Crystal	Symmetry	Theory	Incompressibility [GPa]
Au6LiSn9	P3m1	ML-DFT-r2SCAN	72